Estimates, from a fitted model

# ML-estimated average atomic volume [Å³]
PbNdCuS3 = 22.3
DyBa3(OH)6Cl3 = 15.15
BaVNi4P4O17 = 11.60
KZn4As3O12 = 13.77
BaCdVO(AsO4)2 = 14.00
C6H11BCl3F2P = 12.36
RhF2.57Cl0.05O0.49H0.49 = 10.97
BiPb6BrO7 = 20.7
Re4I7O9 = 25.0
BiH7C8IO2 (P-1) = 13.10
AlCu8 = 12.09
Dy4FeMn (F-43m) = 24.5
Ba2P2AlHO9 = 13.33
Rb2Mn3V2H2O10 (C2/m) = 13.42
K2MnCoC6N6 = 16.47
Na2Li14S4C4O9 = 12.35